Estimates, from a fitted model

Columns: ML-estimated temperature of fusion [K]; ML-estimated formation enthalpy [eV atom⁻¹]; ML-estimated highest zone-centre phonon frequency [cm⁻¹]; ML-estimated bulk modulus [gigapascals]
elemental fluorine: 78.0, -0.22, 1108, 4.01
NdTc2: 1648, -0.04, 264, 139
Mn2Ge: 1212, -0.18, 292, 82
Lu2Se3: 2003, -2.0, 199, 55
Ca2ZnRe6O24: 1006, -1.9, 1034, 34.1
PdSc2: 1547, -0.69, 243, 94
Er2Li2Ge5Ti3: 1665, -0.69, 364, 89
technetium(III) fluoride: 800, -2.1, 610, 18.4
Ce2Gd5Pt3: 1498, -0.9, 159, 64
K9Ce3Ag2Br2Cl18: 857, -2.2, 268, 22.4
PtAs: 1155, -0.43, 222, 154
BeCuI4: 709, -0.50, 438, 19.5
La3Eu2I11Br2: 961, -1.9, 151, 23.3
Sn5Pd6Au10: 1002, -0.30, 159, 131
NiO3: 892, -0.46, 882, 82
CaEuGeSe4: 1271, -1.5, 285, 38.1